Rough figures, taken from calculations and perturbed at random

[approximate HSE06] monoclinic ZrO2 (space group P21/c), Al on Zr's site next to N on O's site (remark: Al_Zr–N_O(+4) has rearranged away from the named sites): ε(+4/+3) − E_V = 1.49 eV
[approximate HSE06] ferroelectric orthorhombic HfO2, Al_Hf substitutional defect directly beside substitutional F on the O site: +1/0 level, VBM-referenced = 1.45 eV
[approximate HSE06] 4H-SiC (space group P63mc), substitutional Mg on the Si site and the Al-on-Si substitution on neighbouring sites (remark: at or just beyond a band edge in HSE06): +1/0 level relative to the VBM = -0.51 eV
[approximate HSE06] β-Ga2O3, C on O's site next to Ti on Ga's site (remark: C_O–Ti_Ga(+6) has rearranged away from the named sites; C_O–Ti_Ga(+6) may not be converged; the host may rearrange around C_O–Ti_Ga(+5); C_O–Ti_Ga(+5) may not be converged; the host may rearrange around C_O–Ti_Ga(+6)): +6/+5 thermodynamic level (from VBM) = 0.73 eV
[approximate HSE06] α-Al2O3, Mg_Al-Mg_Al pair (remark: the host may rearrange around Mg_Al–Mg_Al(+2)): location of ε(+2/+1) above the valence band edge = -0.03 eV
[approximate HSE06] bixbyite In2O3 (space group Ia-3), Mo on In's site next to Zr on In's site: +3/+2 ionization level above the VBM = 2.18 eV
[approximate HSE06] β-Si3N4, V_Si defect and Hf occupying one Si site on neighbouring sites (remark: Hf_Si–v_Si(0) can rearrange into a lower defect; the host may rearrange around Hf_Si–v_Si(0); the host may rearrange around Hf_Si–v_Si(-1); Hf_Si–v_Si can rearrange into a lower defect): transition level for 0/-1 relative to the VBM = 1.86 eV
[approximate HSE06] Hf0.5Zr0.5O2 in hafnia's polar orthorhombic form, with Hf and Zr in alternate (001) planes, Ga_Hf-Ga_Hf pair (remark: the host may rearrange around Ga_Hf–Ga_Hf(0)): ε(0/-2) − E_V = 2.2 eV
[approximate HSE06] α-quartz SiO2 (space group P3221), oxygen interstitial: ε(0/-1) − E_V = 4.5 eV
[approximate HSE06] 2H-MoS2 (space group P63/mmc), W on Mo's site next to interstitial H: transition level above valence band (0/-1) = 1.06 eV